formula & symmetry & method & remark & result \\
\hline
InAs$_{0.6875}$P$_{0.3125}$/AlSb heterojunction, (001) orientation, at the in-plane lattice constant of GaSb & - & ML-HSE06 with spin–orbit coupling & this method failed a lab check & barrier height for electrons going from InAs$_{0.6875}$P$_{0.3125}$ to AlSb 1.27 eV \\
hexagonal zirconium monoboride (ZrB) & P$\bar{6}$m2 & ML-r²SCAN & - & bulk resistivity at room temperature 19.6 μΩ-cm \\
rhombohedral CsBi(SeO$_4$)$_2$ & R$\bar{3}$ & ML-HSE & - & electronic contribution to the dielectric constant 2.92 \\
melt-quenched amorphous Ge$_{43}$Sb$_{22}$S$_{35}$ (at.%) & - & ML-r2SCAN+D3 & a learned potential made the glass & predicted band gap (tail states excluded) 1.22 eV \\